Estimates from a network trained on simulations for possibly hypothetical materials.

C12H12Br2BaZr2O2 in #2
functional: ML-r2SCAN+rVV10
mean sound speed: 1.92 km s⁻¹

LaSn2Mn2 in #139
functional: ML-r²SCAN
mean sound speed: 2.49 km s⁻¹

Sc2LaS2 in #166
functional: ML-r2SCAN+rVV10
mean sound speed: 3.46 km s⁻¹

BaCa2SbN in #99
functional: ML-r2SCAN+rVV10
mean sound speed: 2.90 km s⁻¹

Lu2CI2 in #164
functional: ML-r2SCAN+rVV10
mean sound speed: 1.98 km s⁻¹

KTbO2 in #62
functional: ML-r²SCAN
mean sound speed: 3.15 km s⁻¹

EuZnSn3 in #107
functional: ML-r2SCAN+rVV10
mean sound speed: 1.49 km s⁻¹

Ge2TeS12O42 in #14
functional: ML-r²SCAN
mean sound speed: 2.33 km s⁻¹